# Estimates from a network trained on simulations

the NiAl(110)/NaF(001) interface was studied in ML-r2SCAN+rVV10 with HSE06 band edges, where its electron injection barrier equals 3.32 eV.
Within ML-r2SCAN+rVV10 with HSE06 band edges, Sb(0001) on AlF3(01−12) (rhombohedral trifluoride structure) is found to have an electron injection barrier of 1.79 eV.
Within ML-r2SCAN+rVV10 with HSE06 band edges, Ru(0001) on BeAl2O4(101) (olivine structure) is found to have an electron injection barrier of 4.71 eV.
Within ML-r2SCAN+rVV10 with HSE06 band edges, Sn(100) on LiGaO2(100) (β-NaFeO2 structure) is found to have an electron injection barrier of 1.62 eV.
La(111) on BaSO4(100) (baryte structure) was studied in ML-r2SCAN+rVV10 with HSE06 band edges, where its electron injection barrier equals 2.03 eV.
the Tl(0001)/KMgF3(110) interface was studied in ML-r2SCAN+rVV10 with HSE06 band edges, where its electron injection barrier equals 2.87 eV.
Bi(0001) on Y2O3(110) (bixbyite structure) was studied in ML-r2SCAN+rVV10 with HSE06 band edges, where its electron injection barrier equals 3.09 eV.
the Pd(111)/Li3PO4(110) interface was studied in ML-r2SCAN+rVV10 with HSE06 band edges, where its electron injection barrier equals 5.18 eV.
NiAl(110) on SiO2(111) (α-cristobalite structure) was studied in ML-r2SCAN+rVV10 with HSE06 band edges, where its electron injection barrier equals 4.49 eV.
Within ML-r2SCAN+rVV10 with HSE06 band edges, the Fe(110)/Li2SiO3(100) interface is found to have an electron injection barrier of 2.76 eV.
Within ML-r2SCAN+rVV10 with HSE06 band edges, K(110) on YAlO3(001) (orthorhombic perovskite structure) is found to have an electron injection barrier of 2.45 eV.
the Ir(111)/ScN(001) interface was studied in ML-r2SCAN+rVV10 with HSE06 band edges, where its electron injection barrier equals 0.08 eV.